We used a machine-learned model to estimate what the named method would give for every value below; these are not calculations or measurements. Some random noise has been added.

Result for the Pt interstitial next to B-site vanadium in h-BN (P63/mmc, hexagonal), ML-estimated DFT-HSE06 level, complex binding energy (neutral pair from neutral constituents, positive means attraction): 2.3 eV.
[ML-estimated DFT-HSE06] The binding energy for neutral pair from neutral constituents (positive if bound) for a defect pair of a F interstitial defect and an O vacancy in sinoite (Si₂N₂O) is 5.7 eV.
ML-estimated r²SCAN+rVV10 predicts the separation energy per unit area (after relaxation, impurity kept on the side that minimizes the energy) for the Tl (0001)/scheelite-type BaWO$_4$ (001) interface after the addition of an amount of manganese equivalent to 0.92 ML (remark: this method failed a lab check: a work of adhesion's change between two substrates) to be 0.18 J/m².
Going by ML-estimated DFT-r2SCAN, the work of separation (relaxed, with the impurity staying on whichever surface gives the lower energy) for an overlayer of Cr (110) on Ta-terminated TaN (0001) (tungsten carbide type) with hydrogen at a coverage of 0.54 ML at the buried interface (remark: not checked against measurements) should be 4.4 J/m².
What does ML-estimated DFT-HSE06 give for the association energy (neutral defects, energy cost of separating the pair) of a defect pair of substitutional sodium and vanadium at an interstitial site in elemental silicon? 2.97 eV.
ML-estimated DFT-r2SCAN | the Mo_i defect in the interfacial region of Ti$_2$Cu$_3$ (relaxed from COD 1525232)/Si (110) (remark: an idealized interface) | best-site segregation energy (interface minus semiconductor interior) | about -2.6 eV
With exchange and correlation described by ML-estimated DFT-HSE06, the stepwise interstitial binding energy for an interstitial tungsten atom attached to a cluster of one Zn substituted next to a vacancy in silicon-I (remark: all defects neutral) is about 2.8 eV.
Method: ML-estimated DFT-HSE06; property: pairing energy (neutral defects, positive if bound); structure: substitutional scandium on the aluminum site complexed with a lithium interstitial (Sc_Al–Li_i) in 2H-aluminium nitride; value: about 0.8 eV.
For a cluster of one Sb and three Se substituted next to a vacancy in diamond-cubic germanium (#227), the ML-estimated DFT-HSE06 total binding energy (energy released on assembling the neutral cluster from isolated neutral defects) is about 7.9 eV.
Result for the fluorine interstitial at an interface site in the K (bcc)/Si (100) stack (remark: an idealized interface), ML-estimated DFT-r2SCAN level, best-site segregation energy (interface minus semiconductor interior): -3.6 eV.
Evaluating the work of separation for a film of W (110) on Co-terminated FeSi-type CoSi (111) with chlorine impurities at 3.0e14 cm⁻² at the interface (remark: this method has passed no lab check, and failed one on pairs that react) with ML-estimated r²SCAN+rVV10 gives 2.0 J/m².
If you need the pair binding energy (positive means attraction) for neutral pair from neutral constituents for Cr replacing Si next to Ag in an interstitial position (Cr(Si)–Ag(i)) in zinc-blende GeSi (ordered mixed crystal), ML-estimated DFT-HSE06 gives 2.8 eV.
Q: What is the ML-estimated DFT-HSE06 binding energy (positive if they attract) (between neutral defects) for a pair made of the Ni interstitial and a P atom occupying an Al lattice site in alpha-alumina (R-3c)? A: 3.5 eV.
Using ML-estimated DFT-r2SCAN, we find that the work of adhesion (energy per area to part the interface into relaxed surfaces, leaving the impurity where the energy is lower) for the Zr (0001)/Ti-terminated aluminium diboride-type TiB$_2$ (0001) interface after the addition of titanium impurities at 1.3e15 cm⁻² (remark: not checked against measurements) is 3.5 J/m².
